A fitted model's guesses for materials that may not exist (not simulated directly):

We ran ML-r²SCAN+rVV10 on amorphous (Nb₂O₅)₀.₄₉₃(TiO₂)₀.₅₀₇ (remark: a learned potential made the glass) and found that its formation energy relative to the pure elements is -3.0 eV/atom.